Output of a DFT surrogate for materials that may not exist (not simulated directly).

Crystal & Symmetry & Functional & ε″ (interband, 0.5 eV) \\
\hline
ZrTaSnB & Amm2 & ML-r²SCAN & 41.7 \\
Ba2AgBi4Zn3 & P-4m2, #115 & ML-r²SCAN & 22.5 \\
NiPdTe3 & Cmc21, #36 & ML-r²SCAN & 83 \\
Ni3Cu2Si & Cmmm, #65 & ML-r²SCAN & 60 \\
PdRh6Si3Sb & P-6m2 & ML-r²SCAN & 54 \\
ScAg2Cd & Fm-3m, #225 & ML-r²SCAN & 65 \\
LaCu2GaSi & I4mm & ML-r²SCAN & 27.0 \\
ScNi2Pt4Rh9 & Pm, #6 & ML-r²SCAN & 203 \\
Ca2Zn3Ge & Pmc21, #26 & ML-r²SCAN & 28.8 \\
Pr2SnAl & P4/mmm, #123 & ML-r²SCAN & 25.1 \\
La2Al & P-1, #2 & ML-r2SCAN+rVV10 & 81 \\
hafnium monochloride & R-3m, #166 & ML-r2SCAN+rVV10 & 6.4 \\
TiTaCTe2 & P3m1 & ML-r2SCAN+rVV10 & 28.6 \\
La3CoAl & C2/m & ML-r²SCAN & 71 \\
TaPd9Zn2 & P4/mmm, #123 & ML-r²SCAN & 62 \\
Sr2AgIn4Pt3 & P-4m2, #115 & ML-r²SCAN & 86 \\
ZnNi2Sb2 & P4/nmm, #129 & ML-r²SCAN & 66 \\
BaScPt8B2 & P6/mmm & ML-r²SCAN & 53 \\
TiCuNi & I4/mmm, #139 & ML-r²SCAN & 21.4 \\
Ni5CuZn2 & I4/mmm, #139 & ML-r²SCAN & 72 \\
La2Li3Zn5 & P-4m2, #115 & ML-r²SCAN & 87 \\
PdIrPt & P2/m & ML-r²SCAN & 221 \\
Cu6Zn5Ga & Cmmm, #65 & ML-r²SCAN & 30.9 \\
AuBiIrSe3 & Cmcm, #63 & ML-r²SCAN & 16.2 \\
ScCu8In3 & P3m1 & ML-r²SCAN & 93 \\
CaLa6Rh4 & P1, #1 & ML-r²SCAN & 71 \\
Nb2ZnAl5 & P2/m, #10 & ML-r²SCAN & 26.0 \\
TmRu2Ga2 & I4/mmm, #139 & ML-r²SCAN & 44.7 \\
La4IrSe3 & R-3m, #166 & ML-r2SCAN+rVV10 & 36.4 \\
BaLaW10 & Pmmm & ML-r²SCAN & 57 \\
HfScCu2 & P4/mmm & ML-r²SCAN & 67 \\
Ba2CoAs2 & C2/m, #12 & ML-r2SCAN+rVV10 & 6.9 \\